PbSc2S4 in Pnma / ML-r2SCAN / ε_inf: 8.4
C₁₆H₁₄Cl₂O₁₀ in P1̄ / ML-r2SCAN+rVV10 / formation energy: -0.48 eV atom⁻¹
(102)-oriented HgCd₃S₄ surface in I4̄2m / ML-r2SCAN+rVV10 / ionization potential: 6.17 eV
ZnGa2Te2S2 in P-42m / ML-r2SCAN+rVV10 / formation energy: -0.61 eV atom⁻¹
(011̄2)-oriented TlSnF₃ surface in R3c / ML-r2SCAN / specific surface energy: 0.15 J m⁻²
scheelite calcium wolframate, Fe on the Ca site (FeCa) / ML-r2SCAN with HSE06 band edges (remark: further charges may be stable) / charge-state transition level (+1/0) referenced to the VBM: 2.33 eV
Ra₂SnHfO₅ in P4/mmm / ML-HSE06 / estimated band gap: 2.03 eV
amorphous Si81B19 oxynitride with 51% N / ML-r2SCAN (remark: a learned potential made the glass) / static dielectric constant ε0: 5.74
Mg2HfF8 in P-421c / ML-HSE06 / estimated band gap: 9.38 eV
Al₂Si₄O₁₁ in P1̄, N on the O site (NO) / ML-HSE06 (remark: further charges may be stable) / acceptor ionization energy (0/−1): 2.27 eV
Rh₃Pt₇ in C2/m / ML-r2SCAN / free-carrier plasma frequency: 6.40 eV
Sr₃NbAlAs₅ in Cm / ML-r2SCAN / formation energy: -1.00 eV atom⁻¹
Fe(110) on Al-ended V2AlC(0001) (211 MAX structure) / ML-r2SCAN+rVV10 (remark: this method failed a lab check) / interfacial work of separation: 4.13 J m⁻²
Ba₃NpF₁₀ in Cmcm / ML-r2SCAN+U / hole effective mass mh*: 48 m_e
BeCu on Si(001), with segregated Zr / ML-r2SCAN / interface energy: 0.91 J m⁻²
AlAs₀.₇₅Sb₀.₂₅/In₀.₅₆₂₅Ga₀.₄₃₇₅As heterojunction on a (001) AlSb substrate / ML-HSE06 + SOC (remark: this method failed a lab check) / valence band step from In₀.₅₆₂₅Ga₀.₄₃₇₅As to AlAs₀.₇₅Sb₀.₂₅: -0.17 eV